None of the values below was calculated or measured; each is a machine-learned estimate of what the named method would yield. Some random noise has been added.

Using estimated DFT (r2SCAN), we find that the interfacial work of separation for Ta-ended tungsten carbide-structured TaN(10-12) coated with W(110), with 3.5 atoms of zirconium per square nanometre at the boundary (remark: not checked against measurements) is about 4.5 J m⁻².
Going by estimated DFT (r2SCAN), the relaxed work of adhesion for Ta3N5(110) covered first with sulfur at 0.88 monolayer coverage and then with Cu(001) (remark: not checked against measurements) should be 0.25 J m⁻².
The table lists the estimated r²SCAN+rVV10 work of separation (relaxed, with the impurity staying on whichever surface gives the lower energy) for the Co(0001)/rutile-structured TiO2(100) stack with manganese at a coverage of 0.33 ML between the layers (remark: this method failed a lab check: a work of adhesion's change between two substrates) as about 1.3 J m⁻².
For the work of separation after relaxation of K(110) in contact with PtSi(210) across an interface containing 6.5 magnesium atoms per square nanometre (remark: this method has passed no lab check, and failed one on pairs that react), estimated r²SCAN+rVV10 yields 0.99 J m⁻².
Applied to a layer of Al3Sc(111) on a substrate of Sn-ended Zr2SnC(0001) with 6.3e14 hydrogen atoms per square centimetre sandwiched between them (remark: not checked against measurements), estimated DFT (r2SCAN) gives the relaxed adhesion energy (work per area to split the interface, minimized over which surface keeps the impurity) as 1.2 J m⁻².
